## cubic Ru$_{2}$HfGe (ruthenium hafnium germanide) in Fm$\bar{3}$m
ML-r2SCAN meta-GGA results
lattice contribution to the thermal conductivity at room temperature (directional average, single isotope per element, r2SCAN + BTE): 19 W/(m K)

## monoclinic lead metaniobate in P2$_{1}$/c
ML-r2SCAN meta-GGA results
lattice contribution to the thermal conductivity at room temperature (directional average, single isotope per element, r2SCAN + BTE): 2.0 W/(m K)

## tetragonal RbMgP (rubidium magnesium phosphide) in P4/nmm, temperature: 300
ML-r2SCAN meta-GGA results
lattice contribution to the thermal conductivity at room temperature (directional average, single isotope per element, r2SCAN + BTE): 4 W/(m K)

## In4GeS4 in Pa-3
ML-r²SCAN+rVV10 results
lattice contribution to the thermal conductivity at room temperature (directional average, single isotope per element, r2SCAN + BTE): 4 W/(m K)